Rough figures, taken from calculations and perturbed at random

compound	system	method	remark	+7/+5 level, VBM-referenced [eV]
monoclinic HfO2	S substituting for O and La on the Hf sublattice side by side	approximate HSE06	the host may rearrange around La_Hf–S_O(+7); La_Hf–S_O(+7) may not be converged; La_Hf–S_O(+5) may not be converged; the host may rearrange around La_Hf–S_O(+5); a level of La_Hf–S_O may be missing	-0.03